Estimates for ideal, clean interfaces

- tantalum dioxide (110) [P4<sub>2</sub>/mnm]/NiMnSb(111) [F-43m] junction: ML-r2SCAN+rVV10 work of separation 2.1 J/m²
- Pm-3m CoAl(111) on I41/amd TbPO4(100): ML-r2SCAN+rVV10 (remark: this method failed a lab check: work of separation) work of separation 1.3 J/m²
- Ti<sub>6</sub>Ge<sub>5</sub>(110) [Ibam]/Pd<sub>5</sub>B<sub>2</sub>(201) [C2/c] junction: ML-r2SCAN+rVV10 work of separation 3.3 J/m²
- Pm-3n V3Sb(100) on P63/mmc MnAs(10-10): ML-r2SCAN+rVV10 work of separation 2.7 J/m²
- Pt<sub>3</sub>Si(110) [C2/m]/chromium tetraboride (001) [Pnnm] junction: ML-r2SCAN+rVV10 work of separation 3.9 J/m²
- lead sesquioxide (100) [P2<sub>1</sub>/c]/aluminum arsenide (110) [F-43m] junction: ML-r2SCAN+rVV10 work of separation 1.6 J/m²
- sodium tetrafluoroaluminate (010) [Cmcm]/magnesium fluoride (110) [P4<sub>2</sub>/mnm] junction: ML-r2SCAN+rVV10 work of separation 0.3 J/m²
- YGe(111) [Cmcm]/copper zinc silicon sulfide (010) [Pmn2<sub>1</sub>] junction: ML-r2SCAN+rVV10 (remark: this method failed a lab check: work of separation) work of separation 0.9 J/m²
- molybdenum(110) in contact with W-terminated ditungsten boride (001) (CuAl2 structure): ML-r2SCAN+rVV10 (remark: this method has passed no lab check, and failed one on pairs that react) work of separation 6.2 J/m²
- P213 CoSi(100) on Pm-3m SmRh(100): ML-r2SCAN+rVV10 work of separation 3.9 J/m²
- Fm-3m Au(100) on P63/mmc InSe(0001): ML-r2SCAN+rVV10 (remark: this method failed a lab check: work of separation) work of separation 0.6 J/m²
- zirconium monotelluride (10-11) [P-6m2]/cobalt monosilicide (110) [P2<sub>1</sub>3] junction: ML-r2SCAN+rVV10 work of separation 2.5 J/m²
- strontium metatantalate (001) [Pnma]/lead selenide (110) [Fm-3m] junction: ML-r2SCAN+rVV10 work of separation 0.6 J/m²
- PtSn(10-11) [P6<sub>3</sub>/mmc]/niobium nitride (10-12) [P-6m2] junction: ML-r2SCAN+rVV10 work of separation 3.7 J/m²
- nickel(001) in contact with B-terminated titanium diboride (0001) (aluminium diboride structure): ML-r2SCAN+rVV10 (remark: this method has passed no lab check, and failed one on pairs that react) work of separation 5.7 J/m²
- Pnma Ca2SiO4(100) on Pnma SrY2O4(001): ML-r2SCAN+rVV10 work of separation 1.2 J/m²